Estimates for ideal, clean interfaces

| Crystal | Method | Remark | Work of interfacial separation [J m-2] |
|---|---|---|---|
| Fm-3m Cu(100) on Fddd TiGe2(001) | surrogate r2SCAN+rVV10 | - | 2.87 |
| Mo (100) on top of InGaP2 (112) [zincblende (110)] | surrogate r2SCAN+rVV10 | this method failed a lab check: work of separation | 3.58 |
| ErSb (100) on top of ZrN (100) | surrogate r2SCAN+rVV10 | - | 1.34 |
| Pm-3m YAg(100) on I4/mmm In(110) | surrogate r2SCAN+rVV10 | - | 2.19 |